Ni migration by the interstitial mechanism in Sc2Ni3 in Cmcm (path: the easiest) was studied in ML-r2SCAN on a learned potential's paths, where its migration barrier equals 0.5 eV.
a SrS(100) [Fm3̄m]/TeO₃(101̄1) [R3̄c] junction was studied in ML-r2SCAN+rVV10 with HSE06 band edges, where its valence offset (film less substrate) equals 2.2 eV.
glassy B–C–N–Te (24 at.% B, 36 at.% C, 3 at.% N and 37 at.% Te, 2.071 g/cm3) was studied in ML-r2SCAN+rVV10 (remark: a learned potential made the glass), where its Young's modulus equals 66 GPa.
the GaSb/Al₀.₆₈₇₅Ga₀.₃₁₂₅As₀.₅Sb₀.₅ interface grown on GaAs(110) was studied in ML-HSE06+SOC (remark: this method failed a lab check), where its hole barrier from the first layer into the second equals 0.8 eV.